Estimated by a model fitted to DFT

monoclinic HfO2 (P2_1/c), substitutional rhenium on the hafnium site neighboring substitutional tantalum on the hafnium site
functional: estimated hybrid DFT (HSE06)
remark: shallow levels aren't counted
charge-state transition level (2-/3-) referenced to the VBM: 5.52 eV

SiC (F-43m), Ti migration by the interstitial mechanism, 3C, charge +1
functional: ML-estimated DFT (r2SCAN)
migration barrier: 2.36 eV